Surrogate-model predictions

{"compound": "cubic TaC (100)/rhombohedral ZnPdF6 (12-32) stack", "method": "estimated r²SCAN+rVV10", "remark": "this method failed a lab check: work of separation", "work of separation [J/m²]": 3.1}
{"compound": "Fm-3m Pt(111) on I4/mmm Sr4As2O(101)", "method": "estimated r²SCAN+rVV10", "remark": "this method failed a lab check: work of separation", "work of separation [J/m²]": 2.2}
{"compound": "trigonal MgBr2 (0001)/rhombohedral SnSb2Te4 (0001) stack", "method": "estimated r²SCAN+rVV10", "work of separation [J/m²]": 0.2}
{"compound": "Rh(111) on TaN(10−10) (tungsten carbide structure)", "method": "estimated r²SCAN+rVV10", "remark": "this method has passed no lab check, and failed one on pairs that react", "work of separation [J/m²]": 2.8}
{"compound": "Heusler Co2MnSn (111)/hexagonal Tc (0001) stack", "method": "estimated r²SCAN+rVV10", "work of separation [J/m²]": 4.7}
{"compound": "P-3m1 SrMg2N2(10-11) on R-3m RbTmS2(10-14)", "method": "estimated r²SCAN+rVV10", "work of separation [J/m²]": 0.7}
{"compound": "Fm-3m LaN(100) on I4/mmm Sr3Ti2O7(001)", "method": "estimated r²SCAN+rVV10", "work of separation [J/m²]": 1.8}
{"compound": "orthorhombic CoGe2 (201)/cubic Si (110) stack", "method": "estimated r²SCAN+rVV10", "remark": "this method failed a lab check: work of separation", "work of separation [J/m²]": 2.2}